Surrogate-model predictions

crystal  space group  system  functional  result
monoclinic HfO2  -  nitrogen–copper defect pair (N_i–Cu_Hf)  surrogate HSE06  E_bind (Cu_Hf⁻³ + N_i⁻³ → (Cu_Hf-N_i)⁻⁶, energy released on pairing) -1.06 eV
alpha-Al2O3  -  oxygen–scandium defect pair (O_i–Sc_Al)  ML-HSE06  E_bind (Fermi energy at the valence band edge, energy released on pairing) 0.46 eV
HfZrO4  Pc, #7  lithium–tungsten defect pair (Li_i–W_Hf), compositionally ordered alloy  ML-predicted HSE06  E_bind (W_Hf⁰ + Li_i⁺¹ → (W_Hf-Li_i)⁺¹, energy released on pairing) 0.18 eV